Estimates for ideal, clean interfaces

Within ML-estimated r2SCAN+rVV10, HfMo₂(111) (Fd3̄m) on top of In₄Te₃(010) (Pnnm) (remark: this method failed a lab check: work of separation) is found to have a work of separation of 2.19 J/m².